Surrogate-model predictions

According to ML-predicted r²SCAN+rVV10, orthorhombic TiGe2(001)/β′-TaRu(110) has a work of separation of 3.92 J/m2.
According to ML-predicted r²SCAN+rVV10, cubic Co2MnGa(110)/monoclinic Nb6C5(021) has a work of separation of 3.5 J/m2.
According to ML-predicted r²SCAN+rVV10, I4/mmm VNi3(112) on Fd-3m C(111) (remark: this method failed a lab check: work of separation) has a work of separation of 5.75 J/m2.
According to ML-predicted r²SCAN+rVV10, orthorhombic NiGe(101)/tetragonal PdHg(101) has a work of separation of 2.24 J/m2.
At the ML-predicted r²SCAN+rVV10 level, P-6m2 MoP(0001) on I4/mmm In(101) shows a work of separation of 3.72 J/m2.
At the ML-predicted r²SCAN+rVV10 level, Pm-3m PrB6(111) on P21/m ZrS3(001) (remark: this method failed a lab check: work of separation) shows a work of separation of 0.56 J/m2.
According to ML-predicted r²SCAN+rVV10, F-43m InP(100) on R-3m NaInSe2(10-14) has a work of separation of 0.77 J/m2.
At the ML-predicted r²SCAN+rVV10 level, orthorhombic Sr3Sn2O7(100)/pyrite-type RuSe2(100) shows a work of separation of 0.77 J/m2.
According to ML-predicted r²SCAN+rVV10, rhombohedral SrNiF6(11-20)/cubic CsBr(100) has a work of separation of 0.38 J/m2.
According to ML-predicted r²SCAN+rVV10, CoAl(110) on TiN(110) (rock salt structure) (remark: this method has passed no lab check, and failed one on pairs that react) has a work of separation of 3.09 J/m2.
According to ML-predicted r²SCAN+rVV10, β′-NbRu(101)/cubic CdTe(111)B (remark: this method failed a lab check: work of separation) has a work of separation of 1.98 J/m2.
At the ML-predicted r²SCAN+rVV10 level, D03 LaMg3(110)/cubic ZnS(110) (remark: this method failed a lab check: work of separation) shows a work of separation of 1.44 J/m2.
At the ML-predicted r²SCAN+rVV10 level, orthorhombic IrSi(101)/β′-NbRu(110) shows a work of separation of 4.94 J/m2.
At the ML-predicted r²SCAN+rVV10 level, MAX-phase Ti2AlN(10-10)/cubic ScAs(100) shows a work of separation of 1.16 J/m2.
At the ML-predicted r²SCAN+rVV10 level, orthorhombic ScGe(010)/cubic RbBr(100) (remark: this method failed a lab check: work of separation) shows a work of separation of 0.29 J/m2.
At the ML-predicted r²SCAN+rVV10 level, β-Mo2N(100)/NaCl-type NdS(100) shows a work of separation of 2 J/m2.
According to ML-predicted r²SCAN+rVV10, CrB-type TaB(010)/rhombohedral RbLuO2(10-14) (remark: this method failed a lab check: work of separation) has a work of separation of 1.7 J/m2.
At the ML-predicted r²SCAN+rVV10 level, a film of Cr(110) on Si-terminated V3Si(111) (remark: this method has passed no lab check, and failed one on pairs that react) shows a work of separation of 3.93 J/m2.
At the ML-predicted r²SCAN+rVV10 level, P63/mcm Sc5Ge3(10-10) on P63/mcm Sc5Si3(10-10) shows a work of separation of 3.67 J/m2.
At the ML-predicted r²SCAN+rVV10 level, L12 Ni3Si(100)/body-centered tetragonal In(110) shows a work of separation of 3.32 J/m2.
According to ML-predicted r²SCAN+rVV10, Ag(111) on B-ended ScB2(0001) (aluminium diboride structure) (remark: this method has passed no lab check, and failed one on pairs that react) has a work of separation of 2.86 J/m2.
At the ML-predicted r²SCAN+rVV10 level, triclinic Ca2V2O7(101)/tetragonal SrO2(001) shows a work of separation of 0.58 J/m2.
According to ML-predicted r²SCAN+rVV10, NaCl-type ThSe(100)/tetragonal Sr2TiO4(001) (remark: this method failed a lab check: work of separation) has a work of separation of 0.91 J/m2.
According to ML-predicted r²SCAN+rVV10, tetragonal ThOS(001)/rhombohedral RbLuS2(0001) has a work of separation of 0.28 J/m2.
At the ML-predicted r²SCAN+rVV10 level, L10 NbIr(110)/hexagonal Mg(0001) shows a work of separation of 3.08 J/m2.
At the ML-predicted r²SCAN+rVV10 level, P63/mmc Be(0001) on R-3m RbLuSe2(0001) (remark: this method failed a lab check: work of separation) shows a work of separation of 0.48 J/m2.
According to ML-predicted r²SCAN+rVV10, tetragonal TiAl3(112)/stannite Ag2ZnSnS4(103) (remark: this method failed a lab check: work of separation) has a work of separation of 1.86 J/m2.
At the ML-predicted r²SCAN+rVV10 level, monoclinic Nb2Se(001)/monoclinic TiO(201) shows a work of separation of 1.68 J/m2.
According to ML-predicted r²SCAN+rVV10, cubic LaCd(100)/β-Mo2N(001) has a work of separation of 2.5 J/m2.
At the ML-predicted r²SCAN+rVV10 level, Fm-3m CoSi2(110) on I-42m Ag2BaGeS4(110) (remark: this method failed a lab check: work of separation) shows a work of separation of 1.38 J/m2.
According to ML-predicted r²SCAN+rVV10, hexagonal Nb4AlC3(0001)/hexagonal Zr(10-11) has a work of separation of 4.04 J/m2.
At the ML-predicted r²SCAN+rVV10 level, Fm-3m CdF2(111) on I4/mmm OsAl2(001) shows a work of separation of 1.94 J/m2.